Task: estimate the ML-r²SCAN result for Y2MgIr2 [Cmmm].
Answer: G 37.4 GPa

Q: What does ML-HSE06+SOC give for the InAsP (P content 68.75%)/Al0.5625Ga0.4375As0.4375Sb0.5625 interface, (001) orientation, at the in-plane lattice constant of InP (remark: this method failed a lab check)?
A: The valence band discontinuity ΔEv (positive if higher in InAs0.3125P0.6875) is -0.46 eV.